Estimates, from a fitted model

# ML-estimated formation energy [eV per atom]; ML-estimated Young's modulus E [GPa]; ML-estimated polycrystalline bulk modulus [GPa]
LaFe₀.₇₅Co₀.₂₅O₂.₉₉₂ is -2.8 184 160
CeTiO₄ is -3.5 194 190
K₂₁LaPb₃O₁₅ is -1.5 38.9 33.3
CdO₂ is -0.8 110 131
Al₃Ru is -0.53 197 130
Cs₂KICl₂ is -2.1 18.7 15.0
Hg₂BiI₅ is -0.38 18.4 14.3
Ti₀.₉La₀.₁H₁.₅ is -0.48 136 111
Zn₄Ga₆SO₁₂ (I4̄3m) is -2.1 135 141
K₂PbCl₆ is -1.5 15.7 13.5
NaOLi is -1.7 100 62
Y₀.₉₇Cr₀.₀₃O₀.₇H₁.₆ is -1.8 127 83
Li5H6PtF15 is -2.2 36.1 26.9
ScBr is -1.5 54 34.2
RbS₂ is -0.8 17.6 14.1
Mg₂.₄Al₀.₆S is -0.74 66 54